crystal; symmetry; case; functional; remark; result
In0.6875Ga0.3125As0.875Sb0.125/indium arsenide heterojunction, coherently strained to (001)-oriented GaSb; -; -; ML-HSE06 + spin-orbit coupling; this method failed a lab check; barrier height for holes going from In0.6875Ga0.3125As0.875Sb0.125 to InAs 0.19 eV
(010) CuS3SeSnTlZn surface; Cm; -; ML-r2SCAN+rVV10; -; surface energy 0.51 J/m²
Ni16Sn14BAs; Pm; -; ML-DFT (r2SCAN); -; bulk modulus B0 123 GPa
(201) CoIn6Mn surface; Cmmm; -; ML-RPBE; -; energy of hydrogen adsorption with the revised Perdew–Burke–Ernzerhof (RPBE) functional -0.19 eV
CaI2N2; C2/m; Ca self-interstitial (Ca_i); ML-hybrid DFT (HSE06); further charges may be stable; ε(+/0) − Ev 3.94 eV
crystalline Ag3Hf/a-SiO2 interface; -; -; ML-DFT (r2SCAN); "a learned potential made the glass; this method failed a lab check"; EWF 3.94 eV
Ca3V4Zn5Pd2O20; Pnma; -; ML-DFT (r2SCAN); -; E_form -2.25 eV/atom
Li(110) on Nb2O5(111) (B-type pentoxide structure); -; -; ML-r2SCAN+rVV10; this method failed a lab check; ideal work of separation (W_sep) 2.15 J/m²
Hf2LaLiN4; Cmcm; -; ML-DFT (r2SCAN); -; predicted Eg 0.50 eV
Cu3PdPtSr; Pm; -; ML-DFT (r2SCAN); -; predicted Eg 0.00 eV
copper containing dissolved germanium at 450 kelvin; -; -; ML-DFT (r2SCAN); -; Gibbs free energy of grain boundary segregation -0.40 eV
cadmium sulphide; P6_3mc; Cd self-interstitial (Cd_i); ML-hybrid DFT (HSE06); further charges may be stable; ε(+/0) − Ev 2.07 eV